According to ML-r2SCAN+U+rVV10, trigonal SnMgCl6 [P-31c, #163] has a predicted minimum direct energy gap of 3.49 eV.
According to ML-r2SCAN+U, monoclinic Fe2RuO4 [C2/m, #12] has a predicted minimum direct energy gap of 0.62 eV.
At the ML-r2SCAN+rVV10 level, trigonal CsGdMgI6 [P312, #149] shows a predicted minimum direct energy gap of 2.74 eV.
According to ML-r2SCAN+U+rVV10, monoclinic CuMo2O7 [C2, #5] has a predicted minimum direct energy gap of 2.23 eV.
According to ML-DFT-HSE06, monoclinic ZrGe3O8 [C2/m, #12] has a predicted minimum direct energy gap of 4.30 eV.
At the ML-r2SCAN+U+rVV10 level, NaMnI3 [Cmce] shows a predicted minimum direct energy gap of 3.34 eV.
At the ML-GW (G0W0@r2SCAN) level, tetragonal Sr2YbTaO6 [I4/m, #87] shows a predicted minimum direct energy gap of 3.83 eV.
According to ML-r2SCAN+rVV10, monoclinic C18H16INO4 [P21, #4] has a predicted minimum direct energy gap of 3.15 eV.